Q: What does ML-r²SCAN+rVV10 with HSE06 band edges give for P-3m1 MgI2(0001) on Fd-3m Si(110)?
A: The valence band offset ΔEv (positive if lower in the substrate) is -1.59 eV.

Task: estimate the ML-r²SCAN+rVV10 with HSE06 band edges result for the Sr2ZnN2(001) [I4/mmm]/ZnGeN2(010) [Pna21] heterojunction.
Answer: valence band offset ΔEv (positive if lower in the substrate) 0.61 eV

Q: What does ML-r²SCAN+rVV10 with HSE06 band edges give for P21/c La2Si2O7(001) on P42/mnm SnO2(100)?
A: The valence band offset ΔEv (positive if lower in the substrate) is 0.37 eV.

Task: estimate the ML-r²SCAN+rVV10 with HSE06 band edges result for the Sr3P2O8(0001) [R-3m]/YSF(0001) [P63/mmc] heterojunction.
Answer: valence band offset ΔEv (positive if lower in the substrate) -0.21 eV

Q: What does ML-r²SCAN+rVV10 with HSE06 band edges give for P63/mmc MoTe2(0001) on R-3m SrZrN2(10-14)?
A: The valence band offset ΔEv (positive if lower in the substrate) is -0.62 eV.

Task: estimate the ML-r²SCAN+rVV10 with HSE06 band edges result for R-3c GaF3(01-12) on P63mc ZnS(10-10) [4H polytype].
Answer: valence band offset ΔEv (positive if lower in the substrate) -4.97 eV

Q: What does ML-r²SCAN+rVV10 with HSE06 band edges give for the GaAs(110) [F-43m]/As2Te3(001) [C2/m] heterojunction, fit 2?
A: The valence band offset ΔEv (positive if lower in the substrate) is -0.05 eV.

Q: What does ML-r²SCAN+rVV10 with HSE06 band edges give for the InS(010) [Pnnm]/SrHCl(001) [P4/nmm] heterojunction?
A: The valence band offset ΔEv (positive if lower in the substrate) is 0.28 eV.

Q: What does ML-r²SCAN+rVV10 with HSE06 band edges give for the Bi2Te3(0001) [R-3m]/PrOI(001) [P4/nmm] heterojunction (remark: 4f levels left out)?
A: The valence band offset ΔEv (positive if lower in the substrate) is 1.52 eV.

Task: estimate the ML-r²SCAN+rVV10 with HSE06 band edges result for the RaF2(111) [Fm-3m]/Si3Ge(110) [P-4m2] [diamond structure (100)] heterojunction.
Answer: valence band offset ΔEv (positive if lower in the substrate) -5.67 eV

Q: What does ML-r²SCAN+rVV10 with HSE06 band edges give for P42/nmc ZrO2(101) on Fd-3m Bi2Sn2O7(110)?
A: The valence band offset ΔEv (positive if lower in the substrate) is -0.55 eV.

Task: estimate the ML-r²SCAN+rVV10 with HSE06 band edges result for R-3c InF3(01-12) on R3m InGaZnO4(11-20).
Answer: valence band offset ΔEv (positive if lower in the substrate) -2.94 eV